Estimated by a model fitted to DFT

When the Ga_C-F_i pair in diamond is calculated with ML-estimated HSE06, the binding energy (attraction positive) for Ga_C(0) + F_i(-1) → Ga_C–F_i(-1) is 1.02 eV.
When the Be_In-Hf_In pair in c-In2O3 is calculated with surrogate HSE06, the binding energy at E_F = the conduction band's bottom is 0.52 eV.
When a single C atom replacing Si and N at an interstitial site side by side in α-quartz SiO2 is calculated with ML-predicted HSE06, the complex binding energy for total charge +2 is 1.79 eV.
We ran ML-estimated HSE06 on nitrogen substituting for oxygen beside lanthanum on the yttrium site in bixbyite Y2O3 and found that its binding energy evaluated at mid-gap is 0.09 eV.
When Mn at an interstitial site and Cu at a site normally held by Al side by side in θ-Al2O3 (C2/m) is calculated with ML-estimated HSE06, the association energy for Cu_Al(0) + Mn_i(+3) → Cu_Al–Mn_i(+3) is 1.02 eV.
When an extra, interstitial Cr atom beside a C_In substitution in zinc-blende InP is calculated with ML-predicted HSE06, the binding energy of the complex formed via C_In(+1) + Cr_i(+2) → C_In–Cr_i(+3) is 0.06 eV.
We ran ML-HSE06 on a single Zn atom replacing Ga immediately neighbouring Se at a site normally held by N in wurtzite GaN and found that its neutral complex dissociation energy is 3.69 eV.
When the Cu_B-F_N pair in BN (F-43m) is calculated with estimated HSE06, the binding energy of the pair in charge state 0 is 4.63 eV.
When Be on Ga's site next to Na on In's site in In0.5Ga0.5As, with In and Ga in alternate (001) planes (the real alloy is mostly random) is calculated with ML-predicted HSE06, the binding energy (positive if they attract) (between neutral defects) is 0.27 eV.
When an As_Ga substitution next to a F_As substitution in zinc-blende GaAs is calculated with surrogate HSE06, the energy gain upon As_Ga(+1) + F_As(+1) → As_Ga–F_As(+2) is 1.53 eV.
We ran ML-HSE06 on Al replacing a Zr atom paired with substitutional S on the O sublattice in Hf0.5Zr0.5O2 in hafnia's polar orthorhombic form, with Hf and Zr in alternate (001) planes and found that its binding energy for E_F pinned at the conduction band's bottom is 0.91 eV.
When a nearest-neighbor pair of an extra, interstitial chlorine atom and calcium replacing a molybdenum atom in bulk 2H-MoS2 is calculated with ML-HSE06, the binding energy with pair and constituents neutral is 1.99 eV.
When a single Sc atom replacing Hf immediately neighbouring substitutional Si on the Hf site in polar orthorhombic HfO2 (Pca21) is calculated with ML-estimated HSE06, the fixed-charge binding energy for Sc_Hf(+1) + Si_Hf(+1) → Sc_Hf–Si_Hf(+2) is 0.37 eV.
We ran ML-HSE06 on a vacancy of O next to interstitial Co in orthorhombic Si2N2O and found that its binding energy of the complex formed via v_O(-1) + Co_i(-1) → v_O–Co_i(-2) is 1.52 eV.
When a complex of interstitial Be and substitutional Ge on the Zr site at nearest-neighbour separation in monoclinic ZrO2 is calculated with ML-estimated HSE06, the binding energy with pair and constituents neutral is 2.97 eV.
When the nearest-neighbour configuration of the H_i defect and substitutional As on the Zn site in cubic ZnSe is calculated with ML-HSE06, the binding energy associated with As_Zn(+1) + H_i(+1) → As_Zn–H_i(+2) is 0.03 eV.